crystal & space group & theory & hydrostatic charge coefficient d$_{h}$ (absolute value) [pC/N] \\
\hline
monoclinic Ca$_{2}$AsPO$_{7}$ & Cm, No. 8 & ML-DFT-r2SCAN & 4.1 \\
tetragonal AlCd$_{2}$AgS$_{4}$ & I-42m, No. 121 & ML-DFT-r2SCAN & 0.0 \\
hexagonal HfRbIO$_{6}$ & P6$_{3}$22, No. 182 & ML-DFT-r2SCAN & 0.0 \\
hexagonal ordered Ba$_{0.5}$Sr$_{0.5}$Al$_{12}$Se$_{19}$ & P6$_{3}$mc, No. 186 & ML-DFT-r2SCAN & 1.2 \\
orthorhombic BeMgO$_{2}$ & Pna2$_{1}$, No. 33 & ML-DFT-r2SCAN & 1.5 \\
tetragonal RbI$_{3}$O$_{8}$ & P-4, No. 81 & ML-DFT-r2SCAN & 2.1 \\
tetragonal W$_{2}$MoCo$_{4}$Mn$_{2}$S$_{12}$ & I-42m, No. 121 & ML-r2SCAN+rVV10 and r2SCAN & 0.1 \\
cubic Fe$_{4}$MnCoO$_{8}$ & F-43m, No. 216 & ML-r2SCAN+U and HSE06 & 0.0 \\
monoclinic Zn$_{2}$Si$_{5}$N$_{8}$ & Cc, No. 9 & ML-DFT-r2SCAN & 0.4 \\
tetragonal ZnSrSi$_{2}$As$_{4}$ & I-4, No. 82 & ML-DFT-r2SCAN & 0.0 \\
Li12AsPS10I2 & P21 & ML-DFT-r2SCAN & 1.3 \\
rhombohedral TiCr$_{2}$ZnO$_{6}$ & R3, No. 146 & ML-r2SCAN+U and HSE06 & 3.2 \\
HfAl3Sn4N3O7 & Pmc21 & ML-r2SCAN and HSE06 & 6.1 \\
monoclinic UCoYNaO$_{6}$ & P2$_{1}$, No. 4 & ML-DFT-r2SCAN & 3.8 \\
tetragonal ordered LiAl$_{0.5}$Ga$_{0.5}$S$_{2}$ & I-4, No. 82 & ML-DFT-r2SCAN & 0.0 \\
tetragonal Ho$_{3}$Si$_{6}$N$_{11}$ & P4bm, No. 100 & ML-DFT-r2SCAN & 6.8 \\